Predictions of a model fitted to DFT for possibly hypothetical materials (not simulated directly).

ML-r²SCAN+rVV10 run on Pb (001)/MgF2 (110) (rutile structure) (remark: this method failed a lab check) finished: work of separation = 0.33 J/m^2
ML-r²SCAN+rVV10 run on V (110)/Ta2Si (101) (CuAl2 structure) (remark: this method failed a lab check) finished: work of separation = 4.90 J/m^2
ML-r²SCAN+rVV10 run on CuAu (101)/WO3 (010) (monoclinic tungsten trioxide structure) (remark: this method failed a lab check) finished: work of separation = 0.57 J/m^2
ML-r²SCAN+rVV10 run on Sb (0001)/S-terminated Ti2SC (0001) (211 MAX structure) (remark: this method failed a lab check) finished: work of separation = 0.61 J/m^2
ML-r²SCAN+rVV10 run on Cu3Au (111)/ScPO4 (100) (zircon structure) (remark: this method failed a lab check) finished: work of separation = 0.61 J/m^2
ML-r²SCAN+rVV10 run on In (101)/Al2SiO5 (101) (andalusite structure) (remark: this method failed a lab check) finished: work of separation = 0.45 J/m^2
ML-r²SCAN+rVV10 run on Pd (001)/B-terminated HfB2 (0001) (aluminium diboride structure) (remark: this method failed a lab check) finished: work of separation = 4.83 J/m^2
ML-r²SCAN+rVV10 run on Y(0001) on BeO(11−20) (wurtzite structure) (remark: this method failed a lab check) finished: work of separation = 1.08 J/m^2
ML-r²SCAN+rVV10 run on Pb (001)/KBr (110) (rock salt structure) (remark: this method failed a lab check) finished: work of separation = 0.23 J/m^2
ML-r²SCAN+rVV10 run on Pb (111)/LiCl (110) (rock salt structure) (remark: this method failed a lab check) finished: work of separation = 0.27 J/m^2
ML-r²SCAN+rVV10 run on In (101)/Y2O3 (110) (bixbyite structure) (remark: this method failed a lab check) finished: work of separation = 0.88 J/m^2
ML-r²SCAN+rVV10 run on CuZn (110)/ZnAl2O4 (001) (spinel structure) (remark: this method failed a lab check) finished: work of separation = 0.73 J/m^2
ML-r²SCAN+rVV10 run on Na(110) on Ni2Si(210) (Co2Si structure) (remark: this method failed a lab check) finished: work of separation = 1.54 J/m^2
ML-r²SCAN+rVV10 run on Cd(0001) on SrMoO3(110) (cubic perovskite structure) (remark: this method failed a lab check) finished: work of separation = 0.85 J/m^2
ML-r²SCAN+rVV10 run on Au (111)/Ta2O5 (100) (B-type pentoxide structure) (remark: this method failed a lab check) finished: work of separation = 0.58 J/m^2
ML-r²SCAN+rVV10 run on Li (110)/InTaO4 (010) (wolframite structure) (remark: this method failed a lab check) finished: work of separation = 2.17 J/m^2
ML-r²SCAN+rVV10 run on Os (0001)/NiSi2 (111) (fluorite structure) (remark: this method failed a lab check) finished: work of separation = 3.90 J/m^2
ML-r²SCAN+rVV10 run on Os (0001)/Li3PO4 (010) (lithiophosphate structure) (remark: this method failed a lab check) finished: work of separation = 0.76 J/m^2
ML-r²SCAN+rVV10 run on Co (0001)/RuB2 (210) (ruthenium diboride structure) (remark: this method failed a lab check) finished: work of separation = 3.81 J/m^2
ML-r²SCAN+rVV10 run on Rh (001)/BeAl2O4 (100) (olivine structure) (remark: this method failed a lab check) finished: work of separation = 1.99 J/m^2
ML-r²SCAN+rVV10 run on Pd(001) on NaCl(001) (rock salt structure) (remark: this method failed a lab check) finished: work of separation = 0.63 J/m^2
ML-r²SCAN+rVV10 run on CuPd (110)/MgCO3 (10−14) (calcite structure) (remark: this method failed a lab check) finished: work of separation = 0.59 J/m^2
ML-r²SCAN+rVV10 run on Rh (111)/PdCoO2 (01−12) (delafossite structure) (remark: this method failed a lab check) finished: work of separation = 2.49 J/m^2
ML-r²SCAN+rVV10 run on Pb (111)/NiSi (210) (MnP structure) (remark: this method failed a lab check) finished: work of separation = 1.52 J/m^2
ML-r²SCAN+rVV10 run on Pt3Sn (111)/ScPO4 (100) (zircon structure) (remark: this method failed a lab check) finished: work of separation = 0.62 J/m^2
ML-r²SCAN+rVV10 run on Cr (110)/RuB2 (210) (ruthenium diboride structure) (remark: this method failed a lab check) finished: work of separation = 4.18 J/m^2
ML-r²SCAN+rVV10 run on Re (0001)/TaB (111) (CrB structure) (remark: this method failed a lab check) finished: work of separation = 5.31 J/m^2
ML-r²SCAN+rVV10 run on Ba (110)/Ta-terminated TaN (0001) (ε-TaN structure) (remark: this method failed a lab check) finished: work of separation = 2.28 J/m^2
ML-r²SCAN+rVV10 run on Re (0001)/LaOBr (001) (matlockite structure) (remark: this method failed a lab check) finished: work of separation = 0.52 J/m^2
ML-r²SCAN+rVV10 run on Bi (0001)/NaF (110) (rock salt structure) (remark: this method failed a lab check) finished: work of separation = 0.24 J/m^2
ML-r²SCAN+rVV10 run on Cu3Au(111) on HfSi(210) (FeB structure) (remark: this method failed a lab check) finished: work of separation = 2.84 J/m^2
ML-r²SCAN+rVV10 run on Pb(111) on Ta2O5(110) (B-type pentoxide structure) (remark: this method failed a lab check) finished: work of separation = 0.56 J/m^2